Estimates, from a fitted model

For each compound: ML-estimated band gap [eV]; ML-estimated thermal conductivity [W/mK]; ML-estimated enthalpy of formation from the elements [eV/at.]; ML-estimated linear thermal expansion coefficient [10⁻⁶ K⁻¹]
CsZr0.73W1.27O6 is 3.6 1.67 -2.7 7.4
Lu3Rb2HoZnF16 is 8.7 1.47 -3.9 15.4
Sm4Fe2O9 is 2.5 3.97 -3.1 8.4
calcium magnesium molybdenum nitride CaMg2MoN4 is 2.8 6.1 -1.0 8.8
holmium gadolinium oxide Ho0.2Gd1.8O3 is 5.5 4.12 -3.8 8.9
Rb2Sn(AsSe3)2 is 1.5 0.67 -0.62 26.8
YbLaW2O9 is 4.0 2.83 -3.0 7.7
Co2Mg3O18Si6 is 4.1 4.59 -2.9 8.6
Fe2Se2O7 is 2.4 3.40 -1.2 13.5
Al0.64In0.13Ga0.1725Fe0.0575N is 3.3 10.4 -1.2 4.4
Rb0.02K0.98F is 10.4 4.99 -3.0 33.5
strontium silver bismuth selenide SrAgBiSe3 is 0.9 0.438 -0.9 16.4
Rb4Cr2Hg6Sn4S19 is 2.0 0.53 -0.69 16.9
Te0.92Se0.08 is 0.43 1.20 -0.02 26.3
Mn0.11Cd0.89Se is 2.0 2.74 -0.71 4.9
tetragonal Cs4GeTe3 (I4/mcm) is 2.2 0.490 -1.0 31.0
strontium molybdenum oxide Sr3MoO6 is 2.8 1.93 -2.9 11.6
TaSCl3 is 2.3 1.22 -1.3 24.2
cadmium indium gallium telluride CdIn0.16Ga1.84Te4 is 1.6 1.55 -0.46 9.4
Sr2ZnW0.98Te0.02O6 is 3.6 2.55 -2.7 10.9
calcium europium manganese oxide Ca1.1Eu0.9MnO4 is 1.7 3.15 -2.9 10.1
Y4Al0.4Ga0.6SiNO8 is 5.0 2.66 -3.4 7.7
SmH3.88Li0.12I3O11 is 4.1 0.89 -1.1 25.2
LiBeP0.85As0.15 is 2.0 6.0 -0.66 14.5
TeBr2 is 1.9 0.97 -0.32 32.1
RbNb3Se2O12 is 3.5 1.63 -2.2 13.0
Ru0.95Cl0.05S1.95 is 1.4 14.7 -0.69 7.5
copper titanium oxide Cu2TiO4 is 2.0 3.55 -1.9 9.5
gallium manganese nitride Ga0.8Mn0.2N is 2.5 24.5 -0.63 4.6
Al4HgAs4Se is 1.9 3.15 -0.56 5.4
rubidium strontium tin sulfide Rb2SrSnS4 is 3.2 0.97 -1.4 24.0
Cs2LiYCl5.64Br0.36 is 7.2 0.67 -2.5 35.7